Learned estimates of DFT results for materials that may not exist (not calculations).

Calculations on ordered SrPrAgTe2.25Se0.75 in P-1 with ML-r²SCAN+rVV10 yield a phonon free energy at 200 K of -21.5 meV/atom.

With ML-DFT (r2SCAN), we obtain for Y2VSb6S12 in C2/m a phonon free energy at 200 K of 8.6 meV/atom.

With ML-DFT (r2SCAN), we obtain for CaAgIrF6 in P-31c a phonon free energy at 200 K of 26.5 meV/atom.

With ML-DFT (r2SCAN), we obtain for SrInCuSe3 in P21/m a phonon free energy at 200 K of -9.1 meV/atom.

Calculations on FePu2S6 in P-31m with ML-DFT (r2SCAN) yield a phonon free energy at 200 K of 11.7 meV/atom.

With ML-r²SCAN+U, we obtain for SrCrF4 in I4/mcm a phonon free energy at 200 K of 28.6 meV/atom.

With ML-r²SCAN+rVV10, we obtain for KVP2S7 in C2 a phonon free energy at 200 K of 26.5 meV/atom.

Calculations on ordered Li2BeSi0.25Ge0.75S4 in I-4 with ML-DFT (r2SCAN) yield a phonon free energy at 200 K of 43.1 meV/atom.

With ML-DFT (r2SCAN), we obtain for NdMg4Al4Ga3O16 in C2 a phonon free energy at 200 K of 71.7 meV/atom.

With ML-r²SCAN+U+rVV10, we obtain for MnFe7IBr22 in P1 a phonon free energy at 200 K of -14.5 meV/atom.

With ML-DFT (r2SCAN), we obtain for InRhS3 in R3m a phonon free energy at 200 K of 25.0 meV/atom.

Calculations on Sc3Pt4Zn4 in Immm with ML-DFT (r2SCAN) yield a phonon free energy at 200 K of -2.9 meV/atom.

With ML-DFT (r2SCAN), we obtain for Ra3CaRhO6 in Ima2 a phonon free energy at 200 K of 27.2 meV/atom.

With ML-r²SCAN+U, we obtain for Na3Co(CO3)(PO4) in P21 a phonon free energy at 200 K of 72.6 meV/atom.

Calculations on NiRh2S4 in Fd-3m with ML-DFT (r2SCAN) yield a phonon free energy at 200 K of 31.0 meV/atom.

Calculations on Tb3Cu3Po2Te8Se2 in P31c with ML-DFT (r2SCAN) yield a phonon free energy at 200 K of -19.9 meV/atom.